Surrogate-model predictions

{"formula": "O3 Sc2", "sg": "Ia-3, no. 206", "case": "As hopping between interstitial positions, bixbyite, -1 charge state", "xc": "surrogate r²SCAN", "migration barrier [eV]": 1.27}
{"formula": "F3 Y1", "sg": "Pnma, no. 62", "case": "Au hopping between interstitial positions, orthorhombic, -1 charge state", "xc": "ML-estimated r²SCAN", "migration barrier [eV]": 0.94}
{"formula": "Se2 W1", "sg": "P63/mmc, no. 194", "case": "vanadium hopping between interstitial positions, bulk 2H, +1 charge state", "xc": "surrogate r²SCAN", "migration barrier [eV]": 1.22}
{"formula": "Al2 O3", "sg": "R-3c, no. 167", "case": "Cr hopping between interstitial positions, corundum, neutral", "xc": "estimated r²SCAN", "migration barrier [eV]": 2.64}